Crystal  Method  Valence offset (film less substrate) [eV]
Fm-3m GeTe(100) on Fmmm Rb2P3(001)  ML-r²SCAN+rVV10 with HSE06 band edges  -0.2
tetragonal K₂PtCl₄ (001)/cubic CsPbF₃ (100) junction  ML-r²SCAN+rVV10 with HSE06 band edges  -1.2